Machine-learning estimates, not calculations

monoclinic LuNbO<sub>4</sub>(110) deposited on trigonal Nd<sub>2</sub>O<sub>2</sub>Se(01-11) by ML-r²SCAN+rVV10 -> W<sub>sep</sub> 1.1 J/m^2
cubic ScAs(100) deposited on cubic CdSe(100) by ML-r²SCAN+rVV10 (remark: this method failed a lab check: work of separation) -> W<sub>sep</sub> 0.5 J/m^2
Ta(110)/VN(001) by ML-r²SCAN+rVV10 (remark: this method has passed no lab check, and failed one on pairs that react) -> W<sub>sep</sub> 3.3 J/m^2
P63/mmc K3P(10-10) on P63/mmc WS2(0001) by ML-r²SCAN+rVV10 -> W<sub>sep</sub> 0.4 J/m^2
I4/mmm SnF4(001) on Pm-3m Na3OCl(100) by ML-r²SCAN+rVV10 -> W<sub>sep</sub> 0.7 J/m^2
Pm-3m HfRu(110) on Cmcm ScSi(010) by ML-r²SCAN+rVV10 -> W<sub>sep</sub> 2.7 J/m^2
cubic Na(100) deposited on orthorhombic Sb<sub>2</sub>Se<sub>3</sub>(101) by ML-r²SCAN+rVV10 (remark: this method failed a lab check: work of separation) -> W<sub>sep</sub> 0.9 J/m^2
Fm-3m Au(111) on F-43m NbRuSb(110) by ML-r²SCAN+rVV10 (remark: this method failed a lab check: work of separation) -> W<sub>sep</sub> 2.5 J/m^2
hexagonal Nb<sub>3</sub>Se<sub>4</sub>(10-10) deposited on hexagonal NbGe<sub>2</sub>(10-10) by ML-r²SCAN+rVV10 -> W<sub>sep</sub> 2.1 J/m^2
tetragonal Mo<sub>5</sub>Si<sub>3</sub>(100) deposited on monoclinic MgWO<sub>4</sub>(010) by ML-r²SCAN+rVV10 (remark: this method failed a lab check: work of separation) -> W<sub>sep</sub> 1.1 J/m^2
rhombohedral AlF<sub>3</sub>(10-14) deposited on cubic BeS(100) by ML-r²SCAN+rVV10 -> W<sub>sep</sub> 1 J/m^2
tetragonal CuAl<sub>2</sub>(101) deposited on hexagonal MoP(0001) by ML-r²SCAN+rVV10 -> W<sub>sep</sub> 4.1 J/m^2
hexagonal Hf<sub>2</sub>S(0001) deposited on hexagonal MoC(11-20) by ML-r²SCAN+rVV10 -> W<sub>sep</sub> 4.8 J/m^2
hexagonal WC(10-10) deposited on cubic K<sub>3</sub>AuO(110) by ML-r²SCAN+rVV10 (remark: this method failed a lab check: work of separation) -> W<sub>sep</sub> 0.8 J/m^2
cubic Sr<sub>3</sub>BiN(110) deposited on tetragonal AlInAs<sub>2</sub>(100) [zincblende (110)] by ML-r²SCAN+rVV10 -> W<sub>sep</sub> 0.8 J/m^2
hexagonal TiSe(10-10) deposited on cubic ThGe(100) by ML-r²SCAN+rVV10 -> W<sub>sep</sub> 1 J/m^2